crystal	functional	remark	result
Ga$_2$AsP channel with a La$_{0.7}$Ba$_{0.3}$O$_{1.35}$ dielectric	ML-r2SCAN with hybrid band edges	a learned potential made the glass; this method failed a lab check	conduction band offset ΔE$_c$ (positive if lower in Ga$_2$AsP) 1.19 eV
GaN channel with an Y$_{0.7}$La$_{0.3}$O$_{0.91}$N$_{0.39}$ dielectric	ML-r2SCAN with hybrid band edges	a learned potential made the glass; this method failed a lab check	conduction band offset ΔE$_c$ (positive if lower in GaN) 0.73 eV
1L-WSe$_2$ channel with a HfO$_2$ dielectric	ML-r2SCAN with hybrid band edges	a learned potential made the glass; this method failed a lab check	conduction band offset ΔE$_c$ (positive if lower in WSe$_2$) 1.53 eV
amorphous Zr0.8Ta0.2N2.1 on monolayer MoS2	ML-r2SCAN with hybrid band edges	a learned potential made the glass; this method failed a lab check	conduction band offset ΔE$_c$ (positive if lower in MoS$_2$) 0.56 eV
amorphous Ta0.9Sr0.1O2.35 on GaSb	ML-r2SCAN with hybrid band edges	a learned potential made the glass; this method failed a lab check	conduction band offset ΔE$_c$ (positive if lower in GaSb) 1.40 eV
amorphous Al0.8Sc0.2O1.5 on Si3Ge	ML-r2SCAN with hybrid band edges	a learned potential made the glass; this method failed a lab check	conduction band offset ΔE$_c$ (positive if lower in Si$_3$Ge) 2.02 eV
amorphous Ta0.6Si0.4O2.3 on InAs	ML-r2SCAN with hybrid band edges	a learned potential made the glass; this method failed a lab check	conduction band offset ΔE$_c$ (positive if lower in InAs) 2.98 eV
SiGe$_3$ channel with a Hf$_2$Ta$_2$O$_9$ dielectric	ML-r2SCAN with hybrid band edges	a learned potential made the glass; this method failed a lab check	conduction band offset ΔE$_c$ (positive if lower in SiGe$_3$) 1.69 eV
GaN channel with an Y$_{0.8}$Ba$_{0.2}$O$_{1.4}$ dielectric	ML-r2SCAN with hybrid band edges	a learned potential made the glass; this method failed a lab check	conduction band offset ΔE$_c$ (positive if lower in GaN) 1.42 eV
GaN channel with a Mg$_2$Ta$_2$O$_7$ dielectric	ML-r2SCAN with hybrid band edges	a learned potential made the glass; this method failed a lab check	conduction band offset ΔE$_c$ (positive if lower in GaN) 1.67 eV
4H-SiC channel with a Ti$_{0.8}$Mg$_{0.2}$O$_{1.8}$ dielectric	ML-r2SCAN with hybrid band edges	a learned potential made the glass; this method failed a lab check	conduction band offset ΔE$_c$ (positive if lower in 4H-SiC) -0.35 eV
Ge channel with a La$_{0.6}$Ca$_{0.4}$O$_{1.3}$ dielectric	ML-r2SCAN with hybrid band edges	a learned potential made the glass; this method failed a lab check	conduction band offset ΔE$_c$ (positive if lower in Ge) 2.51 eV
Si channel with a Zr$_{0.3}$Ti$_{0.7}$O$_2$ dielectric	ML-r2SCAN with hybrid band edges	a learned potential made the glass; this method failed a lab check	conduction band offset ΔE$_c$ (positive if lower in Si) 0.25 eV
amorphous Al0.6Si0.4O1.7 on monolayer MoSe2	ML-r2SCAN with hybrid band edges	a learned potential made the glass; this method failed a lab check	conduction band offset ΔE$_c$ (positive if lower in MoSe$_2$) 1.97 eV
amorphous Ta0.6Al0.4O1.8N0.2 on GaAs	ML-r2SCAN with hybrid band edges	a learned potential made the glass; this method failed a lab check	conduction band offset ΔE$_c$ (positive if lower in GaAs) 1.32 eV
InP channel with a Si$_{0.9}$Mg$_{0.1}$O$_{1.9}$ dielectric	ML-r2SCAN with hybrid band edges	a learned potential made the glass; this method failed a lab check	conduction band offset ΔE$_c$ (positive if lower in InP) 4.27 eV